Estimated by a model fitted to DFT

With ML-r²SCAN+rVV10, we obtain for Cmcm YGe3(010) on P4/mmm MnPt(001) an ideal work of separation of 3.9 J m⁻². Calculations on P63/mmc Ru(10-10) on P6222 NbGe2(10-11) with ML-r²SCAN+rVV10 yield an ideal work of separation of 4.09 J m⁻². Calculations on cubic YPd₃(100) on top of orthorhombic SrBi₂Ta₂O₉(100) with ML-r²SCAN+rVV10 (remark: this method failed a lab check: work of separation) yield an ideal work of separation of 2.69 J m⁻². With ML-r²SCAN+rVV10, we obtain for P6/mmm AlB2(0001) on I4/mmm Sr4P2O(001) (remark: this method failed a lab check: work of separation) an ideal work of separation of 1.41 J m⁻².